Machine-learning estimates, not calculations

Crystal, Case, Method, Result
SiC, "Ni on interstitial sites in the +1 charge state, 4H", estimated HSE06, migration barrier 1.58 eV
monoclinic HfO2, single Ba atom replacing Hf next to interstitial O, ML-estimated HSE06, neutral binding energy 1.6 eV